Estimates, from a fitted model

Columns: ML-estimated Debye temperature [kelvin]; ML-estimated highest zone-centre phonon frequency [meV]; ML-estimated bulk modulus [GPa]
Mo2MnSe4 = 233 36.4 66
Mn2H12C4As2O7 = 313 359 25
SbNiTe = 256 28.0 90
ErSi3Mo = 435 54.4 140
Ir0.95I0.05 = 362 26.6 310
CaCd(SiSe3)2 = 216 62.1 40
GeHfIr = 288 31.8 200
CoC = 633 104 270
Hg2RhO4 = 210 87.2 120
AlZnNa = 335 38.1 42
cubic PtBeSb (F-43m) = 277 46.6 140
I-43m Mo7Nb3 = 388 37.1 240
triclinic Rb3PC6N6 (P-1) = 152 283 13
Ni2CoTi = 465 33.6 190
CuTe0.2Rh2Se3.8 = 194 32.9 100
CoV5 = 423 36.6 180